## Fe2Ge (space group Pnma)
ML-r2SCAN, quasi-harmonic to first order results
average linear CTE at room temperature (r2SCAN): 15 10⁻⁶/K

## Ge$_{3}$Li$_{3}$Na$_{4}$O$_{13}$Tc (space group P2$_{1}$/c, no. 14)
ML-DFT-r2SCAN results
m$_{h}$*: 17 m0

## AuSn(0001) on top of trigonal La$_{2}$O$_{3}$(0001)
ML-r2SCAN+rVV10 with HSE06 band edges results
remark: this method failed a lab check
E$_{c}$ − E$_{F}$ at the interface: 2.3 eV

## CuInSe$_{2}$(101) with an AgAuF$_{4}$(110) overlayer
ML-r2SCAN+rVV10 with HSE06 band edges results
valence band offset ΔE$_{v}$ (positive if lower in the substrate): -1.2 eV

## O$_{6}$SbVY (space group Cc, no. 9)
ML-DFT-r2SCAN results
α$_{V}$/3 at room temperature: 6 10⁻⁶/K

## As$_{2}$S$_{5}$ (110) (space group P4$_{1}$2$_{1}$2, no. 92)
ML-r2SCAN+rVV10 results
E$_{surf}$: 0.2 J m⁻²

## a-Co$_{0.55}$Ta$_{0.17}$N$_{0.28}$
ML-DFT-r2SCAN results
remark: a learned potential made the glass; the modulus is about 15% above a fully relaxed glass's
tensile modulus: 169 GPa

## O$_{8}$W$_{2}$Zr (space group C2/c, no. 15)
ML-r2SCAN+rVV10 results
bulk modulus K: 98 GPa

## As$_{3}$Ca$_{2}$Mg$_{2}$ (001) (space group C2/m, no. 12)
ML-DFT-r2SCAN results
ionization potential (IP): 3.4 eV

## C$_{6}$H$_{7}$BrClN (space group P-1, no. 2)
ML-r2SCAN+rVV10 results
m$_{h}$*: 6 m0

## C (space group P6$_{3}$/mmc, no. 194), As as a dilute alloying solute
ML-r2SCAN+rVV10 results
solution energy referenced to the solute's elemental chemical potential: 6.1 eV

## Bi$_{2}$Rb$_{2}$S$_{6}$U (space group P2$_{1}$, no. 4)
ML-r2SCAN+rVV10 results
remark: without LO-TO splitting
highest phonon wavenumber at q = 0 (without LO–TO splitting): 318 1/cm